Surrogate-model predictions for possibly hypothetical materials (not calculations):

With ML-r2SCAN+rVV10, we obtain for amorphous Nb$_{2}$O$_{5}$-doped Y$_{2}$O$_{3}$ (5 mol% Nb$_{2}$O$_{5}$) (remark: a learned potential made the glass) a tensile modulus of 113 GPa.
With ML-r2SCAN+rVV10, we obtain for amorphous Si$_{0.36}$Al$_{0.33}$B$_{0.31}$O$_{x}$N$_{y}$ (N/(N+O) = 0.36) (remark: a learned potential made the glass) a tensile modulus of 124 GPa.
With ML-r²SCAN, we obtain for amorphous Ta85Al8Mg7 (remark: a learned potential made the glass; the modulus is about 15% above a fully relaxed glass's) a tensile modulus of 134 GPa.
With ML-r2SCAN+rVV10, we obtain for amorphous Al50Si38Hf12 oxide (remark: a learned potential made the glass) a tensile modulus of 107 GPa.
With ML-r2SCAN+rVV10, we obtain for amorphous Ga$_{2}$O$_{3}$-ZnO-Y$_{2}$O$_{3}$ (30.4 mol% Ga$_{2}$O$_{3}$ and 14.5 mol% Y$_{2}$O$_{3}$, balance ZnO) (remark: a learned potential made the glass) a tensile modulus of 100 GPa.
With ML-r2SCAN+rVV10, we obtain for amorphous Ti60Ga24Si16 oxide (remark: a learned potential made the glass) a tensile modulus of 104 GPa.
Calculations on amorphous Y37Al36Zr27 oxide with ML-r2SCAN+rVV10 (remark: a learned potential made the glass) yield a tensile modulus of 129 GPa.
With ML-r2SCAN+rVV10, we obtain for amorphous Se$_{35}$Mn$_{33}$Te$_{25}$Sb$_{7}$ (remark: a learned potential made the glass) a tensile modulus of 30 GPa.
With ML-r2SCAN+rVV10, we obtain for amorphous HfO$_{2}$-La$_{2}$O$_{3}$-SiO$_{2}$ (18.3 mol% La$_{2}$O$_{3}$ and 9.5 mol% SiO$_{2}$, balance HfO$_{2}$) (remark: a learned potential made the glass) a tensile modulus of 113 GPa.
With ML-r2SCAN+rVV10, we obtain for amorphous SnO$_{2}$-MgO-ZrO$_{2}$-ZnO (34 mol% MgO, 16 mol% ZrO$_{2}$ and 6 mol% ZnO, balance SnO$_{2}$) (remark: a learned potential made the glass) a tensile modulus of 129 GPa.
With ML-r2SCAN+rVV10, we obtain for amorphous Re71Ta29 oxide (remark: a learned potential made the glass) a tensile modulus of 44 GPa.
Calculations on amorphous La$_{0.79}$Sc$_{0.21}$O$_{1.5}$ with ML-r2SCAN+rVV10 (remark: a learned potential made the glass) yield a tensile modulus of 85 GPa.
Calculations on amorphous Si$_{0.93}$N$_{0.07}$ (2.344 g/cm3) with ML-r2SCAN+rVV10 (remark: a learned potential made the glass) yield a tensile modulus of 121 GPa.
Calculations on amorphous Sc$_{37}$Cu$_{32}$H$_{31}$ (2.031 g/cm3) with ML-r2SCAN+rVV10 (remark: a learned potential made the glass) yield a tensile modulus of 82 GPa.
With ML-r2SCAN+rVV10, we obtain for amorphous Se$_{35}$Ga$_{27}$P$_{23}$Ge$_{15}$ (remark: a learned potential made the glass) a tensile modulus of 52 GPa.
Calculations on amorphous B$_{2}$O$_{3}$-In$_{2}$O$_{3}$-TiO$_{2}$-La$_{2}$O$_{3}$ (31.9 mol% TiO$_{2}$, 20.2 mol% In$_{2}$O$_{3}$ and 10.1 mol% La$_{2}$O$_{3}$, balance B$_{2}$O$_{3}$) with ML-r2SCAN+rVV10 (remark: a learned potential made the glass) yield a tensile modulus of 82 GPa.